ML estimates.

RaRuO4 [Pnma] was studied in ML-DD-r²SCANH with spin-orbit coupling, where its predicted energy band gap equals 3.50 eV.

BiI3 [C2/m] was studied in ML-HSE06, where its predicted energy band gap equals 2.82 eV.

C13H15FN2O3 [P-1] was studied in ML-GW (G0W0 from HSE06), where its predicted energy band gap equals 5.75 eV.

TlAgSrF6 [P4_2nm] was studied in ML-HSE06, where its predicted energy band gap equals 2.58 eV.